These calculated values have been blurred a little, so none is exact

Task: estimate the approximate HSE06 result for F on O's site next to a vacancy of Hf in monoclinic HfO2 (space group P21/c) (remark: the host may rearrange around F_O–v_Hf(+2); a lower state of F_O–v_Hf(+2) may be missing; the host may rearrange around F_O–v_Hf(+1)).
Answer: transition level for +2/+1 relative to the VBM 0.71 eV